| Formula | Symmetry | Method | Remark | Result |
|---|---|---|---|---|
| MoB<sub>6</sub>O<sub>12</sub> | P6/m, No. 175 | ML-r²SCAN+rVV10 | - | energy of formation -2.40 eV per atom |
| Pmmn Cu3Al(001) on I-42d CuInSe2(110) | - | ML-r²SCAN+rVV10 | this method failed a lab check | work of separation 1.17 J/m² |
| LiSnVO4 | Imma | ML-r²SCAN | - | static permittivity 10.9 |
| amorphous B0.8Pr0.2O1.5 on Si | - | ML-r²SCAN with hybrid band edges | a learned potential made the glass; this method failed a lab check; 4f levels left out | electron barrier 2.82 eV |